Machine-learned estimates follow: all values approximate what the named method would give, and none is a calculation or measurement. Some random noise has been added.

For an aluminum monovacancy paired with ruthenium at the aluminum position in θ-Al2O3 (C2/m, #12), the pair binding energy for neutral defects (> 0 is attractive) expected from surrogate HSE06 hybrid DFT is about 3.22 eV.
In this work, the binding energy (positive if they attract) (between neutral defects) for Li on B's site next to interstitial Zn in h-BN (P63/mmc) at the surrogate HSE06 hybrid DFT level is 7.77 eV.
If surrogate HSE06 hybrid DFT is used for a complex of Au in an interstitial position and H in an interstitial position in zinc-blende CdTe (F-43m), the resulting association energy (energy cost of separating the pair) for neutral defects is 1.7 eV.
We consider Zn replacing Al adjacent to F replacing O in rhombohedral perovskite LaAlO3, for which the surrogate HSE06 hybrid DFT pairing energy (neutral pair from neutral constituents, energy released on pairing) is 4.98 eV.
The short answer is that the surrogate HSE06 hybrid DFT binding energy of the complex (positive if bound) for neutral defects for Mo on Zr's site next to Nb on Zr's site in monoclinic ZrO2 (P21/c) is 3.3 eV.
Our surrogate HSE06 hybrid DFT estimate of the pair binding energy (neutral defects, energy cost of separating the pair) for a Hf vacancy adjacent to Na substituting for Hf (V_Hf–Na_Hf) in zircon-type HfSiO4 is 0.6 eV.
Surrogate HSE06 hybrid DFT puts the binding energy (neutral defects, positive = bound) for Be on Ga's site next to O on As's site in CuAu-I ordered InGaAs2 (P-4m2, an ordered alloy) at 1.2 eV.
The entry for the (C(i)–N(i)) defect complex in zinc-blende AlAs records the surrogate HSE06 hybrid DFT pairing energy (neutral defects, energy released on pairing) as about 2.3 eV.
Entry for a F–Nb defect pair (F_S–Nb_i) in zincblende ZnS: surrogate HSE06 hybrid DFT binding energy E_b for neutral defects (positive if bound) = about 2.12 eV.
